formula & functional & remark & result \\
\hline
crystalline Ru3Ti on amorphous HfO2 & ML-r²SCAN & a learned potential made the glass; this method failed a lab check & effective work function 4.26 eV \\
amorphous Fe52B35Zr13 & ML-r²SCAN & a learned potential made the glass & formation energy E$_f$ -0.12 eV atom⁻¹ \\